Machine-learning estimates, not calculations

orthorhombic BaSiN2(010)/trigonal MgBe2N2(10-11) / estimated r²SCAN+rVV10 / W_sep 0.26 J/m^2
Fm-3m Cu(111) on P42/mnm IrO2(100) / estimated r²SCAN+rVV10 / W_sep 2.57 J/m^2
tetragonal AlInP2(100) [zincblende (110)]/cubic LiBr(100) / estimated r²SCAN+rVV10 / W_sep 0.45 J/m^2
NaTl-type LiGa(111)/WC-type MoP(0001) / estimated r²SCAN+rVV10 / W_sep 2.51 J/m^2
Pm-3m FeNi3(110) on R-3m KHoS2(10-14) / estimated r²SCAN+rVV10 (remark: this method failed a lab check: work of separation) / W_sep 1.62 J/m^2
α-Pt2Si(100)/tetragonal Tb2O2Te(103) / estimated r²SCAN+rVV10 (remark: this method failed a lab check: work of separation) / W_sep 1.42 J/m^2
CuAu(101)/B-terminated ZrB2(0001) stack / estimated r²SCAN+rVV10 (remark: this method has passed no lab check, and failed one on pairs that react) / W_sep 3.39 J/m^2
P63/mmc Zr3Al3C5(0001) on Fm-3m SrCl2(111) / estimated r²SCAN+rVV10 (remark: this method failed a lab check: work of separation) / W_sep 0.54 J/m^2
Pt3Sn(111)/Ta2O5(110) stack / estimated r²SCAN+rVV10 (remark: this method failed a lab check: a work of adhesion's change between two substrates) / W_sep 1.05 J/m^2
hexagonal AlB2(10-11)/cubic Na2Se(111) / estimated r²SCAN+rVV10 (remark: this method failed a lab check: work of separation) / W_sep 0.71 J/m^2
F-43m GaP(110) on P-3m1 CaI2(0001) / estimated r²SCAN+rVV10 / W_sep 0.18 J/m^2
cubic YSe(100)/orthorhombic BiTi8O7(010) / estimated r²SCAN+rVV10 / W_sep 1.51 J/m^2
tetragonal TaO2(110)/hexagonal TaSi2(0001) / estimated r²SCAN+rVV10 / W_sep 2.02 J/m^2
cubic Si(111)/cubic BP(110) / estimated r²SCAN+rVV10 / W_sep 2.25 J/m^2
hexagonal LaGa2(0001)/hexagonal AlB2(0001) / estimated r²SCAN+rVV10 / W_sep 3.09 J/m^2
orthorhombic KO(010)/olivine-type Ca2GeO4(101) / estimated r²SCAN+rVV10 / W_sep 1.04 J/m^2